Values estimated by a neural network for possibly hypothetical materials (not first-principles results).

We ran ML-r²SCAN on Ag₃NbC₂As₂ (P3m1) and found that its average speed of sound is 2.39 km/s.
We ran ML-r²SCAN on PuAu2 (Fm-3m) and found that its average speed of sound is 1.52 km/s.
When Ca2RhSbO6 (P21/c) is calculated with ML-r2SCAN+U, the average speed of sound is 4.28 km/s.
When YSbAg (Cmcm) is calculated with ML-r²SCAN, the average speed of sound is 2.43 km/s.